Estimated by a model fitted to DFT

When a film of GaAs(111)A on Ba2PCl(0001) is calculated with surrogate r2SCAN+rVV10, the work of separation is 0.6 J/m^2. We ran surrogate r2SCAN+rVV10 on P6/mmm AlB2(10-11) on I4/mmm Tb2O2Te(103) (remark: this method failed a lab check: work of separation) and found that its work of separation is 1.2 J/m^2. When Pm-3m FeNi3(100) on P42/mnm Ti2N(111) is calculated with surrogate r2SCAN+rVV10, the work of separation is 4.7 J/m^2. We ran surrogate r2SCAN+rVV10 on a film of Pt(100) on RbErS2(10-14) (remark: this method failed a lab check: work of separation) and found that its work of separation is 1.5 J/m^2. We ran surrogate r2SCAN+rVV10 on the layered boron nitride-structured BN(0001)/Re(0001) interface (remark: this method failed its lab check) and found that its work of separation is 0.6 J/m^2. We ran surrogate r2SCAN+rVV10 on P42/mnm TiO2(100) on P212121 ZnO2H2(010) and found that its work of separation is 1.2 J/m^2. We ran surrogate r2SCAN+rVV10 on a film of LaPd3(110) on TaP(101) and found that its work of separation is 3.3 J/m^2. We ran surrogate r2SCAN+rVV10 on P4/mmm MnPd(110) on I4/m Nb5Te4(100) and found that its work of separation is 1.1 J/m^2. We ran surrogate r2SCAN+rVV10 on a film of SrSn2As2(0001) on Cu3Au(110) and found that its work of separation is 1.3 J/m^2. We ran surrogate r2SCAN+rVV10 on a film of Ac2O3(0001) on Ba2ZnN2(110) and found that its work of separation is 1 J/m^2. When a film of NiSb(0001) on TaO2(110) is calculated with surrogate r2SCAN+rVV10, the work of separation is 1.9 J/m^2. We ran surrogate r2SCAN+rVV10 on a film of Zr2Ni(110) on RhSi(110) and found that its work of separation is 4.1 J/m^2. When a film of Cu3NbSe4(110) on Ge(110) is calculated with surrogate r2SCAN+rVV10, the work of separation is 1 J/m^2. When the corundum-structured Ga2O3(0001)/Sc(0001) interface is calculated with surrogate r2SCAN+rVV10 (remark: this method failed a lab check: a work of adhesion's change between two substrates), the work of separation is 3.1 J/m^2. We ran surrogate r2SCAN+rVV10 on a film of ThRh3(111) on SiO2(101) (I-42d) (remark: this method failed a lab check: work of separation) and found that its work of separation is 2.4 J/m^2. When Pm-3m Ni3Ge(111) on P-3m1 SrMg2Bi2(10-11) is calculated with surrogate r2SCAN+rVV10 (remark: this method failed a lab check: work of separation), the work of separation is 1.5 J/m^2.